# Surrogate-model predictions for real and hypothetical materials (not first-principles results)

Q: What does ML-r²SCAN give for amorphous Bi23.3W10.5O66.3 (remark: a learned potential made the glass)?
A: The εs is 22.4.

Task: estimate the ML-r²SCAN result for Ag4(SO4)W in P213.
Answer: high-frequency relative permittivity 5.61